Surrogate-model predictions

1. orthorhombic RuSb2(010) grown on zircon-type HfSiO4(100): ML-r2SCAN+rVV10 ideal work of separation 0.72 J m-2
2. Fm-3m Ir2P(100) on I4/m Ba2CaWO6(110): ML-r2SCAN+rVV10 (remark: this method failed a lab check: work of separation) ideal work of separation 2.01 J m-2
3. orthorhombic ZrGe2(021) grown on tetragonal TiAl(001): ML-r2SCAN+rVV10 ideal work of separation 3.64 J m-2
4. sillenite Bi12GeO20(100) grown on tetragonal AgYTe2(001): ML-r2SCAN+rVV10 ideal work of separation 0.79 J m-2
5. pyroxene-type BiGaO3(100) grown on orthorhombic Si2N2O(110): ML-r2SCAN+rVV10 ideal work of separation 2.51 J m-2
6. Chevrel-phase Mo3Te4(01-12) grown on TiO2(100) (P4_2/mnm): ML-r2SCAN+rVV10 (remark: this method failed a lab check: work of separation) ideal work of separation 0.16 J m-2
7. hexagonal YB2(10-11) grown on cubic LaRu2(111): ML-r2SCAN+rVV10 ideal work of separation 2.9 J m-2
8. P3121 IrGe4(10-11) on Pm-3m ScAl3(110): ML-r2SCAN+rVV10 ideal work of separation 2.31 J m-2
9. α-Ga(001) grown on cubic SrSe(100): ML-r2SCAN+rVV10 (remark: this method failed a lab check: work of separation) ideal work of separation 0.62 J m-2
10. P6/mmm TaB2(10-12) on I-42d ZnSnSb2(100): ML-r2SCAN+rVV10 (remark: this method failed a lab check: work of separation) ideal work of separation 1.88 J m-2
11. Pmn21 WTe2(001) on Pm-3m MgAg(110): ML-r2SCAN+rVV10 ideal work of separation 0.78 J m-2
12. C15 YPt2(111) grown on hexagonal Nb2AlC(0001): ML-r2SCAN+rVV10 ideal work of separation 4.97 J m-2
13. I4/mmm K2HgO2(110) on Pnna SnWO4(010): ML-r2SCAN+rVV10 ideal work of separation 0.37 J m-2
14. hexagonal ScTe(10-10) grown on cubic Li3Sb(111): ML-r2SCAN+rVV10 (remark: this method failed a lab check: work of separation) ideal work of separation 0.32 J m-2
15. tetragonal Ta2Ni(110) grown on tetragonal TaO2(101): ML-r2SCAN+rVV10 ideal work of separation 3.67 J m-2
16. sulvanite-type Cu3VSe4(100) grown on cubic MgAl2O4(100): ML-r2SCAN+rVV10 ideal work of separation 0.8 J m-2
17. cubic Ar(111) grown on tetragonal Li2CN2(101): ML-r2SCAN+rVV10 ideal work of separation 0.1 J m-2
18. fcc Ag(111) grown on δ-ZnCl2(010): ML-r2SCAN+rVV10 (remark: this method failed a lab check: work of separation) ideal work of separation 0.58 J m-2
19. hexagonal Ru2B3(10-12) grown on anti-ThCr2Si2-type Gd2BiO2(101): ML-r2SCAN+rVV10 ideal work of separation 2.25 J m-2
20. cubic HfC(100) grown on body-centered tetragonal In(001): ML-r2SCAN+rVV10 ideal work of separation 1.63 J m-2
21. P4/mmm TlAlF4(001) on I41/a CaMoO4(001): ML-r2SCAN+rVV10 ideal work of separation 0.32 J m-2
22. Fm-3m DyH2(110) on P21/m Zn3Mo2O9(001): ML-r2SCAN+rVV10 (remark: this method failed a lab check: work of separation) ideal work of separation 1.82 J m-2
23. In(101) on Re-ended ReB2(0001) (rhenium diboride structure): ML-r2SCAN+rVV10 (remark: this method has passed no lab check, and failed one on pairs that react) ideal work of separation 2.86 J m-2
24. hexagonal Pt2Si3(10-10) grown on cubic Ta3Al2C(110): ML-r2SCAN+rVV10 ideal work of separation 3.49 J m-2